Learned estimates of DFT results for real and hypothetical materials:

tetragonal La2SnO (space group P4/nmm) by ML-r²SCAN+rVV10 -> formation energy from the elements -2.11 eV/atom
monoclinic W2O3 (ditungsten trioxide) (space group P2_1/m) by ML-DFT-r2SCAN -> formation energy from the elements -1.71 eV/atom